Output of a DFT surrogate:

crystal, theory, remark, electron barrier [eV]
Pnma Nb2C(100) on I-43d Bi4Ge3O12(100), ML-r2SCAN+rVV10 with HSE06 band edges, this method failed a lab check, 1.71
β-W(110) contact to PbSe(110), ML-r2SCAN+rVV10 with HSE06 band edges, this method failed a lab check, -0.21
Fm-3m YP(100) on Fm-3m AgBr(111), ML-r2SCAN+rVV10 with HSE06 band edges, this method failed a lab check, 0.58
Ti(0001) contact to BaGeF6(11-20), ML-r2SCAN+rVV10 with HSE06 band edges, this method failed a lab check, 1.28
Ag(111) contact to ZnGa2S4(100), ML-r2SCAN+rVV10 with HSE06 band edges, this method failed a lab check, 1.66
SiTe2(01-11) contact to Bi12GeO20(100), ML-r2SCAN+rVV10 with HSE06 band edges, this method failed a lab check, 1.35
I41/amd WB(001) on R-3 La4Ti3O12(0001), ML-r2SCAN+rVV10 with HSE06 band edges, this method failed a lab check, 0.75
CoSi2(110) contact to BaMoO4(001), ML-r2SCAN+rVV10 with HSE06 band edges, this method failed a lab check, 1.12
WP2(010) contact to Cu2GeS3(010), ML-r2SCAN+rVV10 with HSE06 band edges, this method failed a lab check, 0.49
ScAs(100) contact to LaYO3(110), ML-r2SCAN+rVV10 with HSE06 band edges, this method failed a lab check, 3.12
P63/mmc WB2(0001) on P42/mnm MgF2(101), ML-r2SCAN+rVV10 with HSE06 band edges, this method failed a lab check, 3.02
NbPd3(001) contact to ZnPdF6(01-12), ML-r2SCAN+rVV10 with HSE06 band edges, this method failed a lab check, 0.70
Cmcm CaAg(001) on Cc Cu2GeS3(010), ML-r2SCAN+rVV10 with HSE06 band edges, this method failed a lab check, 0.29
PtSe2(0001) contact to ZnSb(001), ML-r2SCAN+rVV10 with HSE06 band edges, this method failed a lab check, 0.53
LuMg(110) contact to rhombohedral MoS2(0001), ML-r2SCAN+rVV10 with HSE06 band edges, this method failed a lab check, 0.54
R-3m PtCoO2(0001) on F-43m ZnTe(110), ML-r2SCAN+rVV10 with HSE06 band edges, this method failed a lab check, 0.93
TaN(10-10) [P-62m] contact to As2Se3(010), ML-r2SCAN+rVV10 with HSE06 band edges, this method failed a lab check, 1.15
"P-62m Pd2Si(10-10) on Fm-3m MgO(100), fit 2", ML-r2SCAN+rVV10 with HSE06 band edges, this method failed a lab check, 3.44
PrMg2(111) contact to ZnSnF6(01-12), ML-r2SCAN+rVV10 with HSE06 band edges, this method failed a lab check; 4f levels left out, -0.01
Cr2AlC(0001) contact to ferroelectric orthorhombic ZrO2(110), ML-r2SCAN+rVV10 with HSE06 band edges, this method failed a lab check, 1.39
WN(0001) contact to TaON(11-1), ML-r2SCAN+rVV10 with HSE06 band edges, this method failed a lab check, 0.59
Fm-3m TbAs(100) on Pnma SrHfO3(010), ML-r2SCAN+rVV10 with HSE06 band edges, this method failed a lab check; 4f levels left out, 1.73
VN(100) contact to hexagonal GaN(10-10), ML-r2SCAN+rVV10 with HSE06 band edges, this method failed a lab check, 1.13
Sb2Te(0001) contact to Te(10-10), ML-r2SCAN+rVV10 with HSE06 band edges, this method failed a lab check, 0.21
VIr3(111) contact to Sb2AsS2(20-1), ML-r2SCAN+rVV10 with HSE06 band edges, this method failed a lab check, 0.33
P6/mmm VB2(10-12) on C2/m BiSe2(100), ML-r2SCAN+rVV10 with HSE06 band edges, this method failed a lab check, 0.41
Pd(100) contact to AlN(11-20), ML-r2SCAN+rVV10 with HSE06 band edges, this method failed a lab check, 3.40
VAs(001) [I4_1md] contact to rhombohedral MoS2(0001), ML-r2SCAN+rVV10 with HSE06 band edges, this method failed a lab check, 0.61
Zn(0001) contact to MoSe2(0001), ML-r2SCAN+rVV10 with HSE06 band edges, this method failed a lab check, 0.44
Pm-3m Ti3AlN(110) on P21/c HfO2(10-1), ML-r2SCAN+rVV10 with HSE06 band edges, this method failed a lab check, 1.19
Cu(100) contact to GeSe(100), ML-r2SCAN+rVV10 with HSE06 band edges, this method failed a lab check, 0.52
MnSb(10-10) contact to SrSiO3(11-1), ML-r2SCAN+rVV10 with HSE06 band edges, this method failed a lab check, 2.03